* In5Cu5Ir2Ru3 (P21/m): ML-r²SCAN+rVV10 elastic shear modulus 58 GPa
* Ba2AlIn8O16 (Cmm2): ML-r2SCAN static dielectric constant ε_0 16
* amorphous SiO2/HfO2 interface modified by an oxide layer of 75 at.% Al and 25 at.% Bi on a cation basis: ML-r2SCAN (remark: a learned potential made the glass; this method failed a lab check; the HfO2 is largely crystalline) ΔVt -0.13 V
* LiAlSiO4 (P6422): ML-r2SCAN static dielectric constant ε_0 5.4
* MnMg7Sn8Sb16 (P-1, #2): ML-r2SCAN bulk modulus B_0 40 GPa
* RbCoHfS3(10-1) (P21/m, #11): ML-r2SCAN specific surface energy 0.3 J/m²
* As3Ga2(01-18) (R-3m, #166): ML-r2SCAN work function Φ 4.9 eV
* Sc3Fe20S6 (Fm-3m), (111) surface: ML-r2SCAN specific surface energy 1.4 J/m²
* SrPdP6 (C2/m, #12): ML-HSE06 estimated bandgap 0.0 eV
* melt-quenched amorphous W78Sr15H7 (at.%): ML-r2SCAN (remark: a learned potential made the glass) formation energy E_f 0.5 eV atom⁻¹
* YNa3OI4 (P4/nmm, #129): ML-r2SCAN bulk modulus B_0 19 GPa
* HfC on GaN(000-1): ML-r²SCAN with HSE06 band edges (remark: this method failed a lab check) n-type SBH 0.6 eV